Surrogate-model predictions

cubic TiW(110) [bcc (110)] on top of cubic YH2(111) was studied in estimated r2SCAN+rVV10, where its work of separation equals 2.27 J/m2.